Values estimated by a neural network for materials that may not exist (not simulated directly)

ML-r2SCAN+rVV10 with HSE06 band edges gives Te substituting for Se in silicon diselenide (P2_1/c) (remark: further charges may be stable) a (0/-1) defect level above the top of the valence band of 2.94 eV.
ML-HSE06 gives Bi2Cs2RbSc (Ibam) a predicted VBM–CBM gap of 1.25 eV.
ML-r2SCAN and r2SCAN+rVV10 predicts that K4Tl2Pd3Cl12 (Fm-3m) has an εs of 8.6.
ML-r2SCAN+rVV10 with HSE06 band edges predicts that a film of PdSi(011) on Ba2ZnBi2(011) (remark: this method failed a lab check) has a ΦBn of 0.23 eV.